compound; symmetry; case; theory; remark; result
iridium(111)–CuAl2-structured ditantalum silicide (101) interface; -; -; ML-r²SCAN+rVV10; this method failed a lab check; work of separation 5.4 J/m²
CaYCuTe2S; Cmcm; Cu migration by the vacancy mechanism, charge: 1, path: the easiest; ML-r²SCAN on a learned potential's paths; -; migration barrier 0.7 eV